{"compound": "orthorhombic Pt3O2Br2", "space_group": "Pnma", "method": "ML-r2SCAN+rVV10", "gap to the next-higher conduction band [eV]": 0.0}
{"compound": "tetragonal Ni2AgZn9", "space_group": "P4/mmm", "method": "ML-r²SCAN", "smallest principal plasma frequency [eV]": 7.2}
{"compound": "orthorhombic LaPd3Zn4", "space_group": "Immm", "method": "ML-r²SCAN", "average interband ε₂ between 800 and 2500 nm": 50}
{"compound": "La2Rh3PdAs4", "space_group": "P-4m2", "method": "ML-r²SCAN", "root mean square (RMS) electron velocity on the Fermi surface [×10⁵ m/s]": 4.1}
{"compound": "orthorhombic Hf4Zr3AlZn8RuRh2", "space_group": "Pmmm", "method": "ML-r²SCAN", "absorptive part of the interband relative permittivity at 2 eV": 23}
{"compound": "hexagonal SnC", "space_group": "P6_3mc", "method": "ML-r²SCAN", "largest shear piezoelectric modulus d [pC/N]": 0.8}
{"compound": "orthorhombic Be(OH)Br", "space_group": "Pnma", "method": "ML-r2SCAN + spin-orbit coupling", "spin-splitting parameter α of the valence band [eV Å]": 0.000}
{"compound": "monoclinic TlPt6V5F36", "space_group": "C2/m", "method": "ML-r²SCAN", "magnetization M [μB/atom]": 0.03}
{"compound": "monoclinic CaNbVN6", "space_group": "C2", "method": "ML-r2SCAN+U shifted to the HSE06 gap", "birefringence at 589 nm": 1.0}
{"compound": "TiW(100) [bcc (100)] deposited on Hf(10-11)", "method": "ML-r2SCAN+rVV10", "minimum interfacial distance [Å]": 2.7}
{"compound": "orthorhombic InGa2As3", "space_group": "Cmc2_1", "system": "temp. 300 K", "method": "ML-r²SCAN", "lattice thermal conductivity at a grain size of 100 nm [W m-1 K-1]": 7}
{"compound": "La9Zr2Al18", "space_group": "Cm", "method": "ML-r²SCAN", "second-order elastic constant C13 [GPa]": 37}
{"compound": "ThTe2Cl2", "space_group": "C2/m", "system": "at 300 K", "method": "ML-r2SCAN+rVV10", "thermal diffusivity α (lattice only) [mm²/s]": 1.3}
{"compound": "tetragonal CaAsAuAl2", "space_group": "P4/nmm", "method": "ML-r²SCAN", "atomisation energy per atom [eV atom⁻¹]": 3.8}
{"compound": "SrYAgS3", "space_group": "C2/m", "method": "ML-r2SCAN+rVV10", "hydrostatic bulk modulus [GPa]": 64}
{"compound": "orthorhombic RuSeS", "space_group": "Pmm2", "method": "ML-r2SCAN+rVV10 and r2SCAN", "largest shear piezoelectric modulus d [pC/N]": 0.9}
{"compound": "tetragonal Pr2Ru3Ge5", "space_group": "P4/mnc", "method": "ML-r²SCAN", "second-order elastic constant C33 [GPa]": 224}
{"compound": "triclinic RbTmIn2Br6", "space_group": "P-1", "method": "ML-r2SCAN + spin-orbit coupling", "remark": "4f levels left out", "r²SCAN energy gap with spin-orbit interaction [eV]": 3.3}
{"compound": "Sr4GaBiO7", "space_group": "Pmm2", "method": "ML-r²SCAN", "binding energy per atom relative to free atoms (SOC included) [eV atom⁻¹]": 4.9}
{"compound": "BeZn2Cl2F4", "space_group": "P63mc", "system": "at 300 K", "method": "ML-r2SCAN+rVV10", "specific-heat-weighted anharmonic phonon linewidth in percent of frequency": 3.8}
{"compound": "monoclinic BaHgPbSe4", "space_group": "C2", "method": "ML-r2SCAN+rVV10", "ρ_calc [g/cm³]": 6.6}
{"compound": "triclinic C4H8Cl3TiO2", "space_group": "P-1", "method": "ML-r2SCAN+rVV10", "second-order elastic constant C12 [GPa]": 8}
{"compound": "rhombohedral LaMg3Pt3", "space_group": "R3m", "method": "ML-r²SCAN", "absorptive part of the interband relative permittivity at 5 eV": 5.6}
{"compound": "orthorhombic La3Mn5", "space_group": "Cmmm", "method": "ML-r²SCAN", "absorptive part of the interband relative permittivity at 5 eV": 6.1}
{"compound": "trigonal W3MoTe6S2", "space_group": "P3m1", "method": "ML-r2SCAN+rVV10 shifted to the HSE06 gap", "direct absorption onset at α = 10 μm⁻¹ [eV]": 1.6}
{"compound": "Al5Zn2Ni5", "space_group": "P-4", "method": "ML-r²SCAN", "real part of the dielectric constant at a wavelength of 633 nm": 0}
{"compound": "Bi3(Se2O5)(SeO3)3F", "space_group": "P21", "method": "ML-r²SCAN", "mean sound velocity vm [km s⁻¹]": 2.0}
{"compound": "tetragonal HfPS", "space_group": "P4/nmm", "method": "ML-r²SCAN", "lowest bulk plasmon energy [eV]": 21}
{"compound": "orthorhombic Y2CrSbO7", "space_group": "Imma", "system": "temp. 300 K", "method": "ML-r2SCAN+U", "median τ of heat-carrying phonons [ps]": 7}
{"compound": "non-crystalline tantalum-tungsten (54 at.% Ta and 46 at.% W)", "method": "ML-r²SCAN", "remark": "a learned potential made the glass", "mean bond length ⟨d⟩ [Å]": 2.95}
{"compound": "Sr6Li3As3O23", "space_group": "P4/mbm", "method": "ML-r²SCAN", "hole polaron effective mass [m_e]": 11}
{"compound": "tetragonal NbCu4", "space_group": "I4/m", "method": "ML-r²SCAN", "electronic density of states at the Fermi level N(EF) [per eV per atom]": 0.49}